At the ML-r2SCAN meta-GGA level, a single palladium impurity atom in Ir (Fm-3m) shows a heat of solution with respect to the pure elemental solute of 0.63 eV. According to ML-r2SCAN+rVV10, a single aluminum impurity atom in P (Cmce) has a heat of solution with respect to the pure elemental solute of 0.40 eV. At the ML-r2SCAN meta-GGA level, a single bismuth impurity atom in Zr (P6_3/mmc) shows a heat of solution with respect to the pure elemental solute of -0.94 eV. At the ML-r2SCAN meta-GGA level, a single palladium impurity atom in Au shows a heat of solution with respect to the pure elemental solute of -0.25 eV. According to ML-r2SCAN meta-GGA, a single iridium impurity atom in Pt has a heat of solution with respect to the pure elemental solute of 0.07 eV. At the ML-r2SCAN meta-GGA level, a dilute Fe solute in W (Im-3m) shows a heat of solution with respect to the pure elemental solute of 0.96 eV. According to ML-r2SCAN meta-GGA, a single hafnium impurity atom in Cu has a heat of solution with respect to the pure elemental solute of 0.60 eV. At the ML-r2SCAN meta-GGA level, a single scandium impurity atom in Ni (P6_3/mmc) shows a heat of solution with respect to the pure elemental solute of -0.92 eV. According to ML-r2SCAN meta-GGA, a single tin impurity atom in Ta (Im-3m) has a heat of solution with respect to the pure elemental solute of -0.36 eV. At the ML-r2SCAN meta-GGA level, a single arsenic impurity atom in bcc V shows a heat of solution with respect to the pure elemental solute of -1.66 eV. According to ML-r2SCAN meta-GGA, a single manganese impurity atom in Cr (Im-3m) has a heat of solution with respect to the pure elemental solute of 0.26 eV.